Task: estimate the ML-r2SCAN+rVV10 result for CuInSe2(110) with a ZnSnSb2(101) overlayer (remark: this method failed a lab check).
Answer: work of separation 0.61 J/m²

Task: estimate the ML-r2SCAN+rVV10 with HSE06 band edges result for a vanadium-for-gallium substitution in Ga4GeSb2Te (I-42m) (in the growth that favours it most) (remark: further charges may be stable).
Answer: formation energy with Fermi level in mid gap 1.79 eV

Q: What does ML-r2SCAN+rVV10 with HSE06 band edges give for the NiS(02-21)/Mg3NF3(100) contact (remark: this method failed a lab check)?
A: The electron barrier is 3.27 eV.

Q: What does ML-r2SCAN give for the BiRhRuO6 (10-2) surface (P21/c)?
A: The adsorption energy of O by r2SCAN is 2.33 eV.

Q: What does ML-RPBE give for the Hf9Ir4B (10-10) surface (P63/mmc)?
A: The adsorption energy of C by RPBE is 0.87 eV.

Task: estimate the ML-r2SCAN with HSE06 band edges result for Ni2Si on Cd2SeTe(110) (remark: this method failed a lab check).
Answer: electron barrier -0.15 eV

Task: estimate the ML model of a learned potential result for La25.8Al7.8Si7.4O47.3N11.8 glass.
Answer: density 5.25 g/cm³

Task: estimate the ML-r2SCAN+rVV10 result for a CuAu(101) coating on TiSi-terminated Mn5Si3-structured Ti5Si3(0001) (remark: this method failed a lab check).
Answer: work of separation 2.92 J/m²

Q: What does ML-r2SCAN+rVV10 with HSE06 band edges give for the Yb3Si5(10-10)/tetragonal ZrO2(001) contact (remark: this method failed a lab check)?
A: The electron barrier is 1.02 eV.

Task: estimate the ML-r2SCAN+U result for Cr2Bi3Mo3Ir3S3O30 (P42nm).
Answer: formation energy -1.60 eV/atom

Task: estimate the ML-r2SCAN result for ordered Rb0.5Na0.5VO3 (C2/c).
Answer: hole mass 9.6 m_e

Q: What does ML-r2SCAN+rVV10 give for the Zn3Sb2As4 (010) surface (C2/c)?
A: The surface energy is 0.60 J/m2.